Machine-learning estimates, not calculations

At the ML-estimated HSE06 hybrid DFT level, chromium in an interstitial position neighboring zirconium-site titanium in monoclinic zirconium dioxide (remark: shallow levels aren't counted) shows an E(0/-1) - E_VBM of 4.25 eV.
At the ML-predicted HSE06 hybrid DFT level, Te on C's site next to interstitial H in 4H-SiC (space group P63mc) (remark: shallow levels aren't counted) shows an E(+3/+1) - E_VBM of 0.63 eV.
At the estimated HSE06 hybrid DFT level, Ga migration by the interstitial mechanism in AlAs (space group F-43m) (zinc-blende, charge 0) shows a migration barrier of 1.3 eV.
At the ML-HSE06 hybrid DFT level, Mn on Si's site next to O on N's site in Si2N2O (space group Cmc21) shows a binding energy (positive = bound) for Fermi level at the conduction band minimum of -0.88 eV.
At the surrogate HSE06 hybrid DFT level, lithium in an interstitial position neighboring a substitutional tellurium impurity in diamond-cubic germanium (space group Fd-3m) shows a binding energy (positive = bound) for neutral pair from neutral constituents of 0.06 eV.
According to ML-HSE06 hybrid DFT, As on F's site next to a vacancy of Ca in CaF2 (space group Fm-3m) (remark: shallow levels aren't counted) has an E_CBM - E(0/-1) of 4.85 eV.
At the surrogate HSE06 hybrid DFT level, copper in an interstitial position neighboring zinc-site tantalum in zinc-blende ZnSe shows a binding energy (positive = bound) for (Ta_{Zn}–Cuᵢ)[0] formed from Ta_{Zn}[-1] + Cuᵢ[+1] of 0.88 eV.
At the ML-predicted HSE06 hybrid DFT level, B on Hf's site next to Sc on Hf's site in monoclinic HfO2 (space group P21/c) (remark: shallow levels aren't counted) shows an E_CBM - E(0/-2) of 4.36 eV.
At the surrogate HSE06 hybrid DFT level, indium-site hafnium neighboring indium-site cadmium in cubic indium(III) oxide shows a binding energy (positive = bound) for (Cd_{In}–Hf_{In})[+1] formed from Cd_{In}[0] + Hf_{In}[+1] of 0.21 eV.
According to ML-predicted HSE06 hybrid DFT, gallium-site sodium neighboring gallium-site molybdenum in beta-gallium(III) oxide (space group C2/m) has a binding energy (positive = bound) for (Mo_{Ga}–Na_{Ga})[-1] formed from Mo_{Ga}[+1] + Na_{Ga}[-2] of 1.01 eV.
At the estimated HSE06 hybrid DFT level, Ga on Ge's site next to Mg on Ge's site in rutile GeO2 (space group P42/mnm) shows a binding energy (positive = bound) for (Ga_{Ge}–Mg_{Ge})[-3] formed from Ga_{Ge}[-1] + Mg_{Ge}[-2] of -0.84 eV.
At the surrogate HSE06 hybrid DFT level, boron-site zirconium neighboring boron-site carbon in h-boron nitride (space group P6₃/mmc) shows a binding energy (positive = bound) for (C_{B}–Zr_{B})[0] formed from C_{B}[0] + Zr_{B}[0] of 1.22 eV.